Estimates, from a fitted model

For each compound: ML-estimated volume modulus [GPa]; ML-estimated formation enthalpy [eV atom⁻¹]; ML-estimated highest phonon frequency [cm⁻¹]
SrK2Sn [I4/mcm] 17.0 -0.41 140
CeNiMg 53 -0.29 269
Bi6Mo3S 72 -0.05 308
Au3As 107 0.07 185
YSc3B 66 -0.32 436
Ti0.75Ba0.25Cu4 117 -0.06 296
TlNaTeS3 21.5 -0.47 360
TmH4Ga8 64 -0.15 955
Bi2Se2O7 54 -1.12 782
KNb4Sn2Sb2As2 85 -0.48 299
BeIn2Se4 42.1 -0.72 473
Gd(GaS2)3 56 -1.29 402
Ca2In2SiH2O8 103 -2.43 1731
Co0.88Fe0.12 177 -0.03 281
SrFe2(SiO4)2 [C2/c] 93 -2.66 1064
NaPr0.7Al0.3Si2O6 91 -3.22 1102
Ba2Bi(NiO2)4 107 -1.76 639
Zr3Zn 100 -0.21 244
HoMn2Sb2 48.8 -0.56 209
In2N 76 0.04 438
AlCrO2 179 -2.48 707
TaB0.95Si0.05 303 -0.81 709
Dy2ZnMnO6 [P21/c] 182 -2.95 656
As2Pd3S8 18.3 -0.27 482